Estimates for ideal, clean interfaces

Within surrogate r²SCAN+rVV10, I4/mmm In (110) on I4/m Ga2Te5 (100) (remark: this method failed a lab check: work of separation) is found to have a work of separation of 0.4 J/m². Fm-3m ThGe (100) on Pm-3m ErMg (100) was studied in surrogate r²SCAN+rVV10, where its work of separation equals 2.11 J/m². Within surrogate r²SCAN+rVV10, Pm-3m LiTl (111) on Fm-3m CoSi2 (111) is found to have a work of separation of 1.78 J/m². Within surrogate r²SCAN+rVV10, Sr (111)/ZrO2 (110) (polar orthorhombic hafnia structure) (remark: this method failed a lab check: a work of adhesion's change between two substrates) is found to have a work of separation of 1.35 J/m². Within surrogate r²SCAN+rVV10, R-3m Pt3Te4(0001) on P-62m TaN(11-20) is found to have a work of separation of 0.47 J/m². F-43m LiZnP(110) on Fd-3m Lu2Ti2O7(110) was studied in surrogate r²SCAN+rVV10, where its work of separation equals 0.7 J/m². P6/mmm TiB2 (10-11) on Fm-3m Rb2O (111) was studied in surrogate r²SCAN+rVV10 (remark: this method failed a lab check: work of separation), where its work of separation equals 0.6 J/m². Within surrogate r²SCAN+rVV10, Fm-3m Pt (110) on Fddd Ag2SO4 (011) (remark: this method failed a lab check: work of separation) is found to have a work of separation of 1.7 J/m².